# ML estimates for possibly hypothetical materials

formula & theory & remark & result \\
\hline
Ru$_2$Si (100) (Pnma)/CuBS$_2$ (103) (I$\bar{4}$2d) contact & ML-r2SCAN+rVV10 with HSE06 band edges & this method failed a lab check & electron barrier 1.5 eV \\
interface of PbTi$_{0.25}$Ge$_{0.75}$O$_3$ with La$_{0.5}$Y$_{0.5}$ScO$_3$ on LaAl$_{0.25}$Y$_{0.75}$O$_3$(001) & an ML model of a dielectric-dependent hybrid with spin–orbit coupling & this method failed a lab check & electron barrier from the first layer into the second 2.9 eV \\